Rough figures, taken from calculations and perturbed at random

compound; space group; system; functional; binding energy for E_F pinned at the valence band's top [eV]
diamond cubic Si; Fd-3m; carbon on the silicon site paired with a fluorine atom at an interstitial site; approximate HSE06; 0.52